Surrogate-model predictions

compound & space group & system & theory & result \\
\hline
zinc telluride & - & defect pair of a F-for-Te substitution and a N-for-Te substitution & ML-estimated HSE & binding energy E$_{b}$ (Fermi level at the conduction band minimum, isolated defects minus complex) 0.02 eV \\
β-silicon nitride & - & defect pair of a Sc-for-Si substitution and a Ta-for-Si substitution & surrogate HSE & binding energy E$_{b}$ (Fermi level in the middle of the gap, isolated defects minus complex) 0.73 eV \\
rutile germanium oxide & P4$_{2}$/mnm & defect pair of a C-for-Ge substitution and a vacancy on the O sublattice & surrogate HSE & binding energy E$_{b}$ ((C$_{\mathrm{Ge}}$–V$_{\mathrm{O}}$) (q = 0) formed from C$_{\mathrm{Ge}}$ (q = 0) + V$_{\mathrm{O}}$ (q = 0), isolated defects minus complex) 1.11 eV \\
aluminum arsenide & - & defect pair of a Ge-for-Al substitution and a Mg-for-Al substitution & ML-predicted HSE & binding energy E$_{b}$ ((Ge$_{\mathrm{Al}}$–Mg$_{\mathrm{Al}}$) (q = 0) formed from Ge$_{\mathrm{Al}}$ (q = +1) + Mg$_{\mathrm{Al}}$ (q = -1), isolated defects minus complex) 0.37 eV \\
HZO & Pc & defect pair of a F-for-O substitution and a Re-for-Hf substitution, an ordered alloy & estimated HSE & binding energy E$_{b}$ ((F$_{\mathrm{O}}$–Re$_{\mathrm{Hf}}$) (q = -1) formed from F$_{\mathrm{O}}$ (q = +1) + Re$_{\mathrm{Hf}}$ (q = -2), isolated defects minus complex) 0.47 eV \\
diamond cubic Si & Fd-3m & Ag on Si's site next to Al on Si's site & surrogate HSE & binding energy E$_{b}$ (neutral defects, isolated defects minus complex) 1.37 eV \\
diamond (carbon) & - & defect pair of Si at a substitutional site and vanadium at a substitutional site & surrogate HSE & binding energy E$_{b}$ ((Si$_{\mathrm{C}}$–vanadium$_{\mathrm{C}}$) (q = -1) formed from Si$_{\mathrm{C}}$ (q = 0) + vanadium$_{\mathrm{C}}$ (q = -1), isolated defects minus complex) -1.26 eV \\
α-calcium fluoride & - & defect pair of a Ga-for-Ca substitution and an O-for-F substitution & estimated HSE & binding energy E$_{b}$ ((Ga$_{\mathrm{Ca}}$–O$_{\mathrm{F}}$) (q = +1) formed from Ga$_{\mathrm{Ca}}$ (q = +1) + O$_{\mathrm{F}}$ (q = 0), isolated defects minus complex) 0.58 eV \\
wurtzite ZnO & P63mc & Mg on Zn's site next to Ni on Zn's site & estimated HSE & binding energy E$_{b}$ ((Mg$_{\mathrm{Zn}}$–Ni$_{\mathrm{Zn}}$) (q = +1) formed from Mg$_{\mathrm{Zn}}$ (q = 0) + Ni$_{\mathrm{Zn}}$ (q = +1), isolated defects minus complex) -0.02 eV \\
4H-silicon carbide & - & defect pair of a vacancy on the C sublattice and a Fe interstitial & estimated HSE & binding energy E$_{b}$ ((V$_{\mathrm{C}}$–Fe$_{\mathrm{i}}$) (q = +3) formed from V$_{\mathrm{C}}$ (q = +2) + Fe$_{\mathrm{i}}$ (q = +1), isolated defects minus complex) 0.19 eV \\
zinc-blende SiGe & F-43m & Hf on Ge's site next to a vacancy of Si, an ordered alloy & ML-HSE & binding energy E$_{b}$ ((Hf$_{\mathrm{Ge}}$–V$_{\mathrm{Si}}$) (q = -1) formed from Hf$_{\mathrm{Ge}}$ (q = 0) + V$_{\mathrm{Si}}$ (q = -1), isolated defects minus complex) 1.12 eV \\
monoclinic hafnium dioxide & P2$_{1}$/c & defect pair of an As-for-O substitution and a vanadium interstitial & ML-estimated HSE & binding energy E$_{b}$ ((As$_{\mathrm{O}}$–vanadium$_{\mathrm{i}}$) (q = 0) formed from As$_{\mathrm{O}}$ (q = -1) + vanadium$_{\mathrm{i}}$ (q = +1), isolated defects minus complex) 1.04 eV \\
bixbyite In2O3 & Ia-3 & interstitial H next to interstitial Li & ML-predicted HSE & binding energy E$_{b}$ (Fermi level at the host's own trapped hole's level, isolated defects minus complex) -0.22 eV \\
magnesia & - & defect pair of a C-for-O substitution and a Te-for-O substitution & ML-HSE & binding energy E$_{b}$ ((C$_{\mathrm{O}}$–Te$_{\mathrm{O}}$) (q = +1) formed from C$_{\mathrm{O}}$ (q = +1) + Te$_{\mathrm{O}}$ (q = 0), isolated defects minus complex) 1.92 eV \\
aluminum nitride & - & defect pair of a Cl-for-N substitution and a vacancy on the N sublattice & estimated HSE & binding energy E$_{b}$ (Fermi level at the valence band maximum, isolated defects minus complex) -2.08 eV \\
gallium(III) arsenide & - & defect pair of a B-for-Ga substitution and a N interstitial & surrogate HSE & binding energy E$_{b}$ (neutral defects, isolated defects minus complex) 0.66 eV \\